Surrogate-model predictions

Calculations on Al substituting for Ga paired with an interstitial F atom in beta-Ga₂O₃ with surrogate hybrid DFT (HSE06) (remark: shallow levels aren't counted) yield a (0/+) CTL below the CBM of 3.6 eV.